{"formula": "h-BN monolayer/HfTe2", "xc": "ML-r²SCAN+rVV10", "work of separation without relaxation [J/m²]": 0.25}
{"formula": "BiOCl monolayer/Al(110)", "xc": "ML-r²SCAN+rVV10", "work of separation without relaxation [J/m²]": 0.34}
{"formula": "monolayer phosphorene on Fe(110)", "xc": "ML-r²SCAN+rVV10", "work of separation without relaxation [J/m²]": 3.87}
{"formula": "PtSe2 monolayer/TiC(100)", "xc": "ML-r²SCAN+rVV10", "work of separation without relaxation [J/m²]": 0.65}
{"formula": "monolayer SnSe on AuAl2(111)", "xc": "ML-r²SCAN+rVV10", "work of separation without relaxation [J/m²]": 1.16}
{"formula": "arsenene monolayer/Cd(10-10)", "xc": "ML-r²SCAN+rVV10", "work of separation without relaxation [J/m²]": 0.39}
{"formula": "WSi2N4 monolayer/Au(100)", "xc": "ML-r²SCAN+rVV10", "work of separation without relaxation [J/m²]": 0.50}
{"formula": "GeSe monolayer/Ru(0001)", "xc": "ML-r²SCAN+rVV10", "work of separation without relaxation [J/m²]": 2.51}
{"formula": "Sb2Te3 monolayer/Ru(11-20)", "xc": "ML-r²SCAN+rVV10", "work of separation without relaxation [J/m²]": 4.24}
{"formula": "TiS3 monolayer/NbN(100)", "xc": "ML-r²SCAN+rVV10", "work of separation without relaxation [J/m²]": 2.42}
{"formula": "ZrSe2 monolayer/Cu(110)", "xc": "ML-r²SCAN+rVV10", "work of separation without relaxation [J/m²]": 1.13}
{"formula": "MoSSe monolayer (S side down)/AuAl2(111)", "xc": "ML-r²SCAN+rVV10", "work of separation without relaxation [J/m²]": 0.76}
{"formula": "ZrSe2 monolayer/Td-WTe2", "xc": "ML-r²SCAN+rVV10", "work of separation without relaxation [J/m²]": 0.27}
{"formula": "SnS monolayer/Fe(110)", "xc": "ML-r²SCAN+rVV10", "work of separation without relaxation [J/m²]": 3.09}
{"formula": "ZrS2 monolayer/VN(100)", "xc": "ML-r²SCAN+rVV10", "work of separation without relaxation [J/m²]": 0.86}
{"formula": "monolayer Bi2Se3 on Pd(110)", "xc": "ML-r²SCAN+rVV10", "work of separation without relaxation [J/m²]": 2.29}